Estimates for ideal, clean interfaces

According to surrogate r2SCAN+rVV10, Fm-3m HfB12(110) on Fd-3m Bi2Ru2O7(110) has an interface separation energy of 3.41 J m⁻².

According to surrogate r2SCAN+rVV10, TlBiTe2(0001) with a TaO2(100) overlayer (remark: this method failed a lab check: work of separation) has an interface separation energy of 0.28 J m⁻².

At the surrogate r2SCAN+rVV10 level, Ta2N(10-10) with a VTc(110) overlayer shows an interface separation energy of 4.46 J m⁻².

According to surrogate r2SCAN+rVV10, Ta(100) with a TiAl(110) overlayer has an interface separation energy of 3.46 J m⁻².

At the surrogate r2SCAN+rVV10 level, the Ag(111)–corundum-type In2O3(11−20) interface (remark: this method failed a lab check: a work of adhesion's change between two substrates) shows a work of interfacial separation per unit area of 1.08 J m⁻².

According to surrogate r2SCAN+rVV10, Fd-3m ZrW2(111) on F-43m CdTe(111)B (remark: this method failed a lab check: work of separation) has an interface separation energy of 2.55 J m⁻².

According to surrogate r2SCAN+rVV10, SiO2(001) [I-42d] with a ScB2(11-20) overlayer (remark: this method failed a lab check: work of separation) has an interface separation energy of 2.72 J m⁻².

At the surrogate r2SCAN+rVV10 level, AlInAs2(100) [zincblende (110)] with a W2C(101) overlayer (remark: this method failed a lab check: work of separation) shows an interface separation energy of 2.68 J m⁻².

According to surrogate r2SCAN+rVV10, ferroelectric orthorhombic ZrO2(100) with a HfSi(001) overlayer (remark: this method failed a lab check: work of separation) has an interface separation energy of 1.91 J m⁻².

At the surrogate r2SCAN+rVV10 level, InAs(110) with a ZnSnAs2(101) overlayer shows an interface separation energy of 0.83 J m⁻².

At the surrogate r2SCAN+rVV10 level, ZrCoBi(110) with a NbSe3(001) overlayer (remark: this method failed a lab check: work of separation) shows an interface separation energy of 1.4 J m⁻².

According to surrogate r2SCAN+rVV10, PtSi(101) with a Zr5Al3C(10-10) overlayer has an interface separation energy of 3.48 J m⁻².